Estimated by a model fitted to DFT

## β-Si3N4, Ge on the Si sublattice immediately neighbouring Ag on the Si sublattice
ML-HSE06 results
remark: shallow levels aren't counted
E(-3/-5) − E_VBM: 5.64 eV

## YF3, diffusing Sb interstitials [+3], orthorhombic
estimated r2SCAN results
energy barrier for diffusion (excluding formation): 1.66 eV

## 2H-WS2, Ca replacing a W atom beside C at a S site
surrogate HSE06 results
charge-conserving binding energy for C_S(0) + Ca_W(0) + h⁺ → C_S–Ca_W(+1): 1.32 eV

## rutile GeO2, Pt in interstitial configuration in the 0 charge state
estimated HSE06 results
rate-limiting migration barrier: 0.82 eV

## wurtzite ZnO, nearest-neighbor pair of substitutional C on the O sublattice and Al substituting for Zn
ML-predicted HSE06 results
association energy for Al_Zn(+1) + C_O(+4) → Al_Zn–C_O(+5): -1.78 eV

## alpha-Al2O3, complex of the Fe_Al substitutional defect and Hf substituting for Al at nearest-neighbour separation
ML-predicted HSE06 results
stabilization energy of the pair in Fe_Al(-1) + Hf_Al(-1) → Fe_Al–Hf_Al(-2): 1.17 eV

## rock-salt MgO, N on O's site next to Zr on Mg's site
ML-HSE06 results
binding energy (Fermi level at the conduction band's bottom): 0.41 eV

## CaF2 (Fm-3m), 0 state of the interstitial Co atom, fluorite-type
ML-predicted r2SCAN results
migration enthalpy: 0.75 eV